Rough figures, taken from calculations and perturbed at random

alpha-Al2O3 [R-3c], Ga on the Al sublattice directly beside a single Mg atom replacing Al | approximate HSE06 | transition level for +2/+1 relative to the VBM: 0.53 eV